Rough figures, taken from calculations and perturbed at random.

With approximate DFT-HSE06, the pair binding energy (neutral defects, isolated defects minus complex) for Be on Ga's site next to S on O's site in β-Ga2O3 (C2/m) is 0.59 eV.
Approximate DFT-HSE06 predicts the pair binding energy (neutral defects, isolated defects minus complex) for Mo on In's site next to Zn on In's site in bixbyite In2O3 (Ia-3) to be about 2.6 eV.
For a system consisting of S on O's site next to interstitial Ga in β-Ga2O3 (C2/m), the approximate DFT-HSE06 pair binding energy (neutral defects, isolated defects minus complex) is 0.00 eV.
Note that the approximate DFT-HSE06 pair binding energy (neutral defects, isolated defects minus complex) for As on Ga's site next to Sn on Ga's site in zinc-blende GaAs (F-43m) is -0.3 eV.
Here the pair binding energy (neutral defects, isolated defects minus complex) for a tungsten dopant on a hafnium site next to a scandium dopant on a hafnium site (W_{Hf}–Sc_{Hf}) in monoclinic HfO2 (P2_1/c, monoclinic) is given by approximate DFT-HSE06 as 3.14 eV.
If approximate DFT-HSE06 is used for an interstitial oxygen atom next to an interstitial fluorine atom (O_{i}–F_{i}) in Ge-I, the resulting pair binding energy (neutral defects, isolated defects minus complex) is about 0.30 eV.
Density functional theory with approximate DFT-HSE06 puts the pair binding energy (neutral defects, isolated defects minus complex) for a substitutional antimony atom next to a substitutional indium atom (Sb_{Si}–In_{Si}) in diamond cubic Si (Fd-3m, cubic) at 1.74 eV.
Going by approximate DFT-HSE06, the pair binding energy (neutral defects, isolated defects minus complex) for a magnesium dopant on a boron site next to a carbon dopant on a boron site (Mg_{B}–C_{B}) in h-BN (P6_3/mmc, hexagonal) should be 3.3 eV.
For a silicon-on-hafnium antisite defect next to a nitrogen dopant on an oxygen site (Si_{Hf}–N_{O}) in zircon-type HfSiO4, the pair binding energy (neutral defects, isolated defects minus complex) expected from approximate DFT-HSE06 is 1.12 eV.
This section concerns interstitial O next to interstitial O in monoclinic HfO2 (P21/c) (remark: O_i–O_i(0) is lower with its parts further apart), whose pair binding energy (neutral defects, isolated defects minus complex) in approximate DFT-HSE06 is about -0.5 eV.
With the approximate DFT-HSE06 functional, the pair binding energy (neutral defects, isolated defects minus complex) for a native carbon interstitial next to a native carbon interstitial (C_{i}–C_{i}) in 4H-SiC (P6_3mc, hexagonal) works out to about 4.99 eV.
The table lists the approximate DFT-HSE06 pair binding energy (neutral defects, isolated defects minus complex) for an yttrium dopant on a hafnium site next to a scandium dopant on a hafnium site (Y_{Hf}–Sc_{Hf}) in HfO2 (Pca2_1, orthorhombic) (remark: the host may rearrange around Sc_Hf–Y_Hf(0)) as 0.57 eV.
If you need the pair binding energy (neutral defects, isolated defects minus complex) for an yttrium vacancy next to a nitrogen dopant on an oxygen site (V_{Y}–N_{O}) in cubic Y2O3, approximate DFT-HSE06 gives about 4.1 eV.
In the case of Li on Zn's site next to Li on Zn's site in wurtzite ZnO (P63mc) (remark: a level of Li_Zn(0) may be missing; Li_Zn probably holds its hole too weakly here), the pair binding energy (neutral defects, isolated defects minus complex) from approximate DFT-HSE06 is about 0.5 eV.
The table lists the approximate DFT-HSE06 pair binding energy (neutral defects, isolated defects minus complex) for an interstitial hydrogen atom next to a nitrogen vacancy (H_{i}–V_{N}) in sinoite (Si2N2O) (remark: v_N–H_i(0) can rearrange into a lower defect; v_N–H_i can rearrange into a lower defect; v_N(0) can rearrange into a lower defect; v_N can rearrange into a lower defect) as 3.38 eV.
